Estimated by a model fitted to DFT

estimated DFT-HSE06 predicts that the Feᵢ–Si_Hf complex in ferroelectric orthorhombic hafnium(IV) oxide (remark: shallow levels aren't counted) has a transition level above valence band (+2/+1) of 2.88 eV.